Surrogate-model predictions

ML-estimated r2SCAN+rVV10 run on P21/m HfTe3(001) on Fm-3m Li2S(111) (remark: this method failed a lab check: work of separation) finished: ideal work of separation (W_sep) = 0.33 J m-2
ML-estimated r2SCAN+rVV10 run on hexagonal La(0001)/PtSb(10-10) interface finished: ideal work of separation (W_sep) = 2.61 J m-2
ML-estimated r2SCAN+rVV10 run on LaS(100)/HfC(100) interface finished: ideal work of separation (W_sep) = 1.19 J m-2
ML-estimated r2SCAN+rVV10 run on LiTl(110)/V6Si5(110) interface finished: ideal work of separation (W_sep) = 1.83 J m-2